Learned estimates of DFT results for materials that may not exist

Calculations on Vac_N^0 in rhombohedral In2Sc2YN5 (space group No. 160) (nitrogen chemical potential at its upper limit) with ML-r²SCAN yield a defect formation energy of 0.76 eV.
Calculations on Vac_S^0 in triclinic Sc10Li5Sb2P3S10 (space group No. 1) (sulfur chemical potential at its upper limit) with ML-r²SCAN yield a defect formation energy of 4.61 eV.
With ML-r²SCAN, we obtain for Vac_Zr^0 in orthorhombic AlIrZr (space group No. 62) (zirconium chemical potential at its upper limit) a defect formation energy of 3.56 eV.
Calculations on a neutral O vacancy in Ti2In3Mo3CO20 (space group C2) (O-rich) with ML-r²SCAN yield a defect formation energy of -0.22 eV.
Calculations on Vac_Ag^0 in orthorhombic SnAg2TeSe2 (space group No. 44) (silver chemical potential at its upper limit) with ML-r²SCAN yield a defect formation energy of 0.42 eV.
With ML-r²SCAN, we obtain for Vac_Ge^0 in rhombohedral CrGeS3 (space group No. 148) (germanium chemical potential at its upper limit) a defect formation energy of 2.27 eV.
Calculations on Vac_S^0 in tetragonal GaAgS2 (space group No. 122) (sulfur chemical potential at its upper limit) with ML-r²SCAN yield a defect formation energy of 2.53 eV.
With ML-r²SCAN, we obtain for Vac_Nb^0 in cubic ZnIrOsNb (space group No. 216) (niobium chemical potential at its upper limit) a defect formation energy of 3.49 eV.
With ML-r²SCAN+rVV10, we obtain for Vac_S^0 in tetragonal Nb2Ta3Cu15S20 (space group No. 111) (sulfur chemical potential at its upper limit) a defect formation energy of 4.11 eV.
With ML-r²SCAN, we obtain for Vac_Sn^0 in triclinic Pt5Sn24Ni21Ti6 (space group No. 2) (tin chemical potential at its upper limit) a defect formation energy of 1.64 eV.
With ML-r²SCAN, we obtain for Vac_Mg^0 in rhombohedral PtMgF6 (space group No. 148) (magnesium chemical potential at its upper limit) a defect formation energy of 11.26 eV.
With ML-r²SCAN+rVV10, we obtain for Vac_Ga^0 in hexagonal GaY2Te (space group No. 189) (gallium chemical potential at its upper limit) a defect formation energy of 2.47 eV.
With ML-r²SCAN+rVV10, we obtain for a neutral In vacancy in InGeTe (space group P312) (In-rich) a defect formation energy of 1.99 eV.
With ML-r²SCAN+rVV10, we obtain for Vac_Se^0 in cubic BiK2RbSe3 (space group No. 198) (selenium chemical potential at its upper limit) a defect formation energy of 2.36 eV.
With ML-r²SCAN, we obtain for Vac_Cu^0 in triclinic SnAl2CuSiAs5 (space group No. 1) (copper chemical potential at its upper limit) a defect formation energy of 0.91 eV.
Calculations on Vac_Ni^0 in orthorhombic Ni5BaP3 (space group No. 63) (nickel chemical potential at its upper limit) with ML-r²SCAN+rVV10 yield a defect formation energy of 0.99 eV.
Calculations on Vac_W^0 in orthorhombic W2Ge (space group No. 51) (tungsten chemical potential at its upper limit) with ML-r²SCAN yield a defect formation energy of 0.82 eV.
Calculations on Vac_Sc^0 in orthorhombic Cu4Sc2NdTb (space group No. 40) (scandium chemical potential at its upper limit) with ML-r²SCAN yield a defect formation energy of 1.99 eV.
Calculations on Vac_Al^0 in orthorhombic AlSm2Te (space group No. 63) (aluminum chemical potential at its upper limit) with ML-r²SCAN yield a defect formation energy of 2.26 eV.
Calculations on a neutral Ba vacancy in Ba4PdO (space group Cmcm) (Ba-rich) with ML-r²SCAN yield a defect formation energy of 1.29 eV.
With ML-r²SCAN, we obtain for Vac_N^0 in orthorhombic ScMnGe3N5 (space group No. 63) (nitrogen chemical potential at its upper limit) a defect formation energy of 1.48 eV.
With ML-r²SCAN, we obtain for Vac_N^0 in tetragonal TaLiN2 (space group No. 122) (nitrogen chemical potential at its upper limit) a defect formation energy of 4.18 eV.
Calculations on Vac_In^0 in hexagonal In9Ru2Au (space group No. 191) (indium chemical potential at its upper limit) with ML-r²SCAN yield a defect formation energy of 1.45 eV.
With ML-r²SCAN+rVV10, we obtain for Vac_P^0 in cubic BaLa3Ni3P4Pd (space group No. 198) (phosphorus chemical potential at its upper limit) a defect formation energy of 3.59 eV.
Calculations on Vac_Pt^0 in orthorhombic NpPtMg2O8 (space group No. 65) (platinum chemical potential at its upper limit) with ML-r²SCAN yield a defect formation energy of 6.83 eV.
With ML-r²SCAN, we obtain for a neutral Co vacancy in CoSe2 (space group Pa-3) (Co-rich) a defect formation energy of 1.04 eV.
With ML-r²SCAN+rVV10, we obtain for Vac_Se^0 in cubic MnMg3Se4 (space group No. 215) (selenium chemical potential at its upper limit) a defect formation energy of 4.53 eV.
With ML-r²SCAN+rVV10, we obtain for Vac_Sb^0 in cubic W4HfSb8 (space group No. 216) (antimony chemical potential at its upper limit) a defect formation energy of 2.19 eV.
With ML-r²SCAN, we obtain for a neutral Pt vacancy in IrBi2Pt3 (space group Cmmm) (Pt-rich) a defect formation energy of 0.31 eV.
Calculations on Vac_O^0 in orthorhombic SnB4O7 (space group No. 31) (oxygen chemical potential at its upper limit) with ML-r²SCAN yield a defect formation energy of 6.22 eV.
Calculations on Vac_Nb^0 in orthorhombic Nb4O5N3 (space group No. 38) (niobium chemical potential at its upper limit) with ML-r²SCAN yield a defect formation energy of 4.37 eV.
With ML-r²SCAN, we obtain for a neutral W vacancy in WFe2Ru5 (space group Amm2) (W-rich) a defect formation energy of 2.62 eV.